A fitted model's guesses:

## AlCr2SiNi2 [Imm2]
ML-r2SCAN results
resistivity ρ at 300 K: 79 μΩ-cm

## Ti2ZnGa3Al9Si [Pmmm]
ML-r2SCAN results
resistivity ρ at 300 K: 15.3 μΩ-cm

## Pt5RhP [P4/mmm]
ML-PBEsol+SOC results
resistivity ρ at 300 K: 24.8 μΩ-cm

## Cu2HfPt [Fm-3m]
ML-PBEsol+SOC results
resistivity ρ at 300 K: 26.5 μΩ-cm

## K3Ca4Cd4 [I-43m]
ML-r2SCAN results
resistivity ρ at 300 K: 47 μΩ-cm

## NbPdB [Cmcm]
ML-r2SCAN results
resistivity ρ at 300 K: 20.4 μΩ-cm

## ThAl2NiB [P63/m]
ML-r2SCAN results
resistivity ρ at 300 K: 34.7 μΩ-cm

## ordered HfSn0.25Ge0.75S [P3m1]
ML-r2SCAN results
resistivity ρ at 300 K: 42.4 μΩ-cm

## Y2CoSi [Amm2]
ML-r2SCAN results
resistivity ρ at 300 K: 100 μΩ-cm

## Sm3Rh2 [R-3]
ML-r2SCAN results
resistivity ρ at 300 K: 175 μΩ-cm

## Sc12AlBi2Rh3 [P2_1/m]
ML-PBEsol+SOC results
resistivity ρ at 300 K: 225 μΩ-cm

## Zr5Ta3Cr2Ag2 [P1]
ML-r2SCAN results
resistivity ρ at 300 K: 91 μΩ-cm